ML estimates for possibly hypothetical materials.

Task: estimate the ML-r2SCAN+rVV10 result for monoclinic C13H14ClN3O2 in P2_1.
Answer: hole mass 10 m_e

Task: estimate the ML-r²SCAN result for NaIn4Co3O14 in C2.
Answer: predicted band gap 0.3 eV